Estimates from a network trained on simulations for possibly hypothetical materials (not calculations)

| formula | symmetry | method | remark | result |
|---|---|---|---|---|
| a-SiAlTaON (19.9 at.% Si, 9.2 at.% Al, 7.8 at.% Ta, 42.9 at.% O and 20.2 at.% N) | - | ML-HSE | a learned potential made the glass | predicted bandgap with tail states 3.60 eV |
| (001)-oriented triclinic TlPdF6 surface | P-1, no. 2 | ML-r2SCAN+rVV10 | - | VBM depth below vacuum 8.64 eV |